Calculated results with some random noise added

compound; symmetry; case; method; remark; result
diamond cubic Si; Fd-3m; As in place of one Si atom paired with a C atom at an interstitial site; approximate HSE06; -; binding energy (positive if they attract) (between neutral defects) 0.65 eV
polar orthorhombic HfO2; -; substitutional Ta on the Hf site and Al on the Hf sublattice side by side; approximate HSE06; -; complex binding energy, Al_Hf(-1) + Ta_Hf(+1) → Al_Hf–Ta_Hf(0) 0.52 eV
InGaZnO4; P2/m; V_Ga-V_O complex, an ordered alloy; approximate HSE06; "v_Ga(-2) can rearrange into a lower defect; v_Ga can rearrange into a lower defect"; charge-conserving binding energy for v_Ga(-2) + v_O(+2) → v_Ga–v_O(0) 2.69 eV
diamond; -; Be substituting for C next to Sn on the C site; approximate HSE06; -; binding energy of the complex formed via Be_C(-2) + Sn_C(0) → Be_C–Sn_C(-2) -0.97 eV
4H-SiC; -; B_Si-Sc_Si pair; approximate HSE06; -; fixed-charge binding energy for B_Si(-1) + Sc_Si(0) → B_Si–Sc_Si(-1) 0.42 eV
zinc-blende SiGe; -; hydrogen interstitial beside boron replacing a germanium atom, an ordered alloy; approximate HSE06; -; binding energy (positive if they attract) (between neutral defects) 1.81 eV
wurtzite AlN; -; Y_Al-Y_Al complex; approximate HSE06; -; binding energy in the neutral charge state -0.07 eV
HfZrO4; Pc; single Y atom replacing Hf with Y at a site normally held by Zr as its nearest neighbour, an ordered alloy; approximate HSE06; -; binding energy associated with Y_Hf(0) + Y_Zr(0) → Y_Hf–Y_Zr(0) 0.22 eV
cubic Y2O3; Ia-3; Ge on Y's site next to Zr on Y's site; approximate HSE06; -; defect-pair binding energy for Ge_Y(-1) + Zr_Y(+1) → Ge_Y–Zr_Y(0) 0.87 eV
monoclinic ZrO2; -; Si on Zr's site next to interstitial F; approximate HSE06; "Si_Zr–F_i(+1) can rearrange into a lower defect; Si_Zr–F_i can rearrange into a lower defect; the host may rearrange around Si_Zr–F_i(+1); the host may rearrange around F_i(0); F_i can rearrange into a lower defect"; pair binding energy (Si_Zr(+1) + F_i(0) → Si_Zr–F_i(+1)) 0.25 eV
bixbyite In2O3; -; Zr_In-V_In complex; approximate HSE06; the host may rearrange around Zr_In–v_In(+1); stabilization energy of the pair in Zr_In(+1) + v_In(0) → Zr_In–v_In(+1) 0.2 eV
cubic GaAs; -; empty As lattice site and the Ga-on-As substitution side by side; approximate HSE06; "Ga_As–v_As can rearrange into a lower defect; v_As can rearrange into a lower defect"; binding energy (positive if they attract) (Ga_As(+1) + v_As(+1) → Ga_As–v_As(+2)) 0.62 eV
β-Ga2O3; -; S replacing an O atom next to Zn replacing a Ga atom; approximate HSE06; -; binding energy associated with S_O(+2) + Zn_Ga(-1) → S_O–Zn_Ga(+1) 0.98 eV